formula & symmetry & functional & result \\
\hline
Ta3Ti3NbZnSb4O24 & P1 & ML-DFT-r2SCAN & highest infrared-active longitudinal optical mode frequency 902 1/cm \\
ZnGaSbTe & Pmn21 & ML-HSE06, of the electrons alone, at long wavelengths & optical anisotropy Δn 0.073 \\